| formula | space group | system | method | remark | result |
|---|---|---|---|---|---|
| Ca$_2$Cr$_2$CuPdO$_{10}$ | C2/c | - | ML-r²SCAN | - | conduction-band effective mass 5.0 m₀ |
| Zr$_3$Ba gate on a-SiO$_2$ | - | - | ML-r²SCAN | a learned potential made the glass | W$_{sep}$ (unrelaxed) 2.34 J m-2 |
| P63/mmc NbSe2(0001) on P-3m1 CaMg2Bi2(0001) | - | - | ML-r2SCAN+rVV10 with HSE06 band edges | this method failed a lab check | Schottky barrier height for electrons 1.11 eV |
| Ni (001) coating on BaO-terminated BaTiO$_3$ (001) | - | - | ML-r2SCAN+rVV10 with HSE06 band edges | - | Schottky barrier height for electrons 1.21 eV |
| Bi$_3$O$_4$ | P1 | (310) face | ML-r²SCAN | - | surface energy per unit area 0.26 J m-2 |
| YPd$_3$Au$_2$ | Cmmm | - | ML-r²SCAN | - | shear modulus μ 49 GPa |
| Pt$_2$OCl$_2$ | I4$_1$/amd | (112) face, from the bulk band edges | ML-r²SCAN | - | E$_{vac}$ − E$_{VBM}$ 6.20 eV |
| Cu2ZnMgTe4 | I-4 | (110) surface | ML-RPBE | - | E$_{ads}$(N) from RPBE 1.52 eV |
| amorphous C35H65 at 1.538 g/cm³ | - | - | ML-r2SCAN+rVV10 | a learned potential made the glass | E$_{form}$ -0.26 eV per atom |
| amorphous K42Al42Ni16 oxide | - | - | ML-r²SCAN | a learned potential made the glass | static relative permittivity 8.0 |
| TiV3Bi2O8 | C2/m | - | ML-r²SCAN | - | shear modulus μ 46.2 GPa |
| hexagonal Os (0001)/hexagonal Mo$_2$GaC (0001) interface | - | - | ML-r2SCAN+rVV10 | this method failed a lab check | work of separation (WoS) 6.15 J m-2 |
| Si$_{0.5625}$Ge$_{0.4375}$/In$_{0.25}$Al$_{0.75}$As heterojunction on Ge(001) | - | - | ML-HSE06 + SOC | this method failed a lab check | electron barrier from the first layer into the second layer 0.48 eV |
| orthorhombic Mo$_2$C (101)/rhombohedral As$_2$Se$_3$ (0001) interface | - | - | ML-r2SCAN+rVV10 | this method failed a lab check | work of separation (WoS) 2.52 J m-2 |
| Y2Mo4O15 | P21/c | V on Mo's site | ML-r2SCAN with HSE06 band edges | further charges may be stable | acceptor level (0/-) above E$_v$ 1.72 eV |
| monolayer MoTe2 on Nb2CS2 | - | - | ML-r2SCAN+rVV10 with HSE06 band edges | this method failed a lab check | Schottky barrier height for electrons 1.39 eV |
| Ba(110) on LiNbO3(11−20) (lithium niobate structure) | - | - | ML-r2SCAN+rVV10 | this method failed a lab check | interfacial cleavage energy 1.53 J m-2 |
| rhombohedral PtCoO$_2$ (0001)/hexagonal Na$_3$As (0001) Schottky contact | - | - | ML-r2SCAN+rVV10 with HSE06 band edges | this method failed a lab check | Schottky barrier height for electrons -0.31 eV |
| CaCdHfS4 | P4122 | Cd vacancy | ML-r2SCAN+rVV10 with HSE06 band edges | further charges may be stable | acceptor level (0/-) above E$_v$ 0.65 eV |
| ScZnIn$_2$ | P4/mmm | - | ML-r2SCAN+rVV10 | - | B$_0$ 78 GPa |
| amorphous Ta41Si34Zr18Co7 oxide | - | - | ML-r2SCAN with HSE06's shift | a learned potential made the glass; this method failed a lab check | estimated Tauc-plot optical bandgap 4.94 eV |
| In$_2$AlP$_3$ | Cc | - | ML-r2SCAN+rVV10 | - | heat of formation -0.48 eV per atom |
| Ba$_3$Nb$_2$O$_8$ | R-3m | (01-12) face, from the bulk band edges | ML-HSE | - | E$_{vac}$ − E$_{VBM}$ 6.84 eV |
| PdZrO$_4$ | P2/c | (110) face | ML-r²SCAN | - | E$_{vac}$ − E$_{VBM}$ 6.75 eV |